Surrogate-model predictions for real and hypothetical materials

ML-hybrid DFT (HSE06) run on Cl2H10Mn10N2Pt (space group P-1, no. 2) finished: estimated energy gap = 1.24 eV
ML-hybrid DFT (HSE06) run on As2Ca2Mn (space group Pmma, no. 51) finished: estimated energy gap = 1.49 eV
ML-hybrid DFT (HSE06) run on AgHf3P2Se6 (space group Cm, no. 8) finished: estimated energy gap = 0.00 eV
ML-G0W0 with spin-orbit coupling run on GeLiN3Ti (space group Cc, no. 9) finished: estimated energy gap = 3.88 eV
ML-DD-RSH-CAM with spin-orbit coupling run on Mg3Nb2NiO9 (space group Pmmn, no. 59) finished: estimated energy gap = 5.74 eV
ML-hybrid DFT (HSE06) run on C9H12N4O (space group P21, no. 4) finished: estimated energy gap = 4.61 eV
ML-hybrid DFT (HSE06) run on Au5F21Ho2 (space group P-1, no. 2) (remark: 4f levels left out) finished: estimated energy gap = 4.08 eV
ML-GW (G₀W₀@r2SCAN) run on AgBe35O36 (space group Pma2) finished: estimated energy gap = 2.90 eV